At the ML-r2SCAN level, the Bi₃Si₂S₈I (110) surface (C2/c) shows a surface energy of 0.2 J/m2. According to ML-r2SCAN, BaGe2Zn2 (I4/mmm) has a shear modulus of 38 GPa. At the ML-r2SCAN with HSE06 band edges level, P on C's site in SrP2C2 (I4/mcm) (remark: further charges may be stable) shows a transition level above valence band (0/-1) of 1.1 eV. According to ML-HSE06, Lu9Mg2Sc6Ni3O30 (C2) has an electronic permittivity of 4.6. At the ML-r2SCAN+rVV10 level, the Ba₅Te₆W₃S₂₄ (011) surface (Pbcn) shows an ionization energy of 5.1 eV. At the ML-r2SCAN+rVV10 with HSE06 band edges level, Fm-3m NaH(100) on Ibam Ba2ZnAs2(110) shows a valence offset (film less substrate) of -2.5 eV. At the ML-r2SCAN level, Bi₁₂OsO₂₀ (I23) shows a mean linear thermal expansion at 300 K of 15 ppm/K. According to ML-r2SCAN, non-crystalline Hf₀.₉₁Sr₀.₀₉O₀.₈₂N₀.₇₃ (remark: a learned potential made the glass) has a static dielectric constant of 23. At the ML-r2SCAN with HSE06's shift level, amorphous Ta73Al14Si9Pb4 oxide (remark: a learned potential made the glass; this method failed a lab check) shows an estimated Tauc gap of 4.7 eV. At the ML-r2SCAN+rVV10 with HSE06 band edges level, a tellurium self-interstitial (Teᵢ) in CdAl₂Te₄ (Pmn2₁) (remark: further charges may be stable) shows a transition level above valence band (+1/0) of 0.5 eV. According to ML-r2SCAN+rVV10, monolayer BiOBr on Bi(01-12) has a unrelaxed work of separation of 0.3 J/m². At the ML-r2SCAN level, LaYP2Pd2 (P4/mmm) shows a plasma frequency of 3.0 eV. At the ML-HSE06 level, the SrZnSbF (101) surface (P4/nmm) (from the bulk band edges) shows an ionization energy of 3.6 eV. According to ML-r2SCAN with HSE06's shift, non-crystalline Ge₆₇As₁₇Sn₁₆ (remark: a learned potential made the glass; this method failed a lab check) has an estimated Tauc gap of 0.3 eV. According to ML-r2SCAN, ZrN/c-BN(001) has an interface energy of 3.3 J/m². At the ML-HSE06 level, RaLi₄Mg₃N₄ (P6₃mc) shows an estimated band gap of 2.6 eV.